Surrogate-model predictions for materials that may not exist

When MgAl2TeS6 (#15) is calculated with ML-r²SCAN shifted to the HSE06 gap, the optical absorption coefficient for vertical transitions at a wavelength of 589 nm is 0.0 per μm. When Mg3GeSe4 (#31) is calculated with ML-r²SCAN+rVV10 shifted to the HSE06 gap, the optical absorption coefficient for vertical transitions at a wavelength of 589 nm is 0.0 per μm. We ran ML-r²SCAN+U shifted to the HSE06 gap on CaZnCoF6 (#163) and found that its optical absorption coefficient for vertical transitions at a wavelength of 589 nm is 0.0 per μm. When C12H8Se2N4Ag (#14) is calculated with ML-r²SCAN+rVV10 shifted to the HSE06 gap, the optical absorption coefficient for vertical transitions at a wavelength of 589 nm is 0.2 per μm. When Li8Lu2GeO9 (#10) is calculated with ML-r²SCAN shifted to the HSE06 gap, the optical absorption coefficient for vertical transitions at a wavelength of 589 nm is 0.0 per μm. We ran ML-r²SCAN+U shifted to the HSE06 gap on BaMn(SO4)2 (#12) and found that its optical absorption coefficient for vertical transitions at a wavelength of 589 nm is 0.0 per μm. When PdUO4 (#65) is calculated with ML-r²SCAN shifted to the HSE06 gap + SOC, the optical absorption coefficient for vertical transitions at a wavelength of 589 nm is 1.5 per μm. When Gd3AlO6 (#36) is calculated with ML-r²SCAN shifted to the HSE06 gap, the optical absorption coefficient for vertical transitions at a wavelength of 589 nm is 0.0 per μm.